Machine-learning estimates, not calculations

At the ML-HSE level, the Li_Zr–Sr_Zr center in monoclinic ZrO2 (P21/c) (remark: shallow levels aren't counted) shows a transition level above valence band (-1/-3) of 1.66 eV.
At the surrogate HSE level, the N_O–Cl_i center in sapphire (Al2O3) (remark: shallow levels aren't counted) shows a transition level above valence band (0/-1) of 4.6 eV.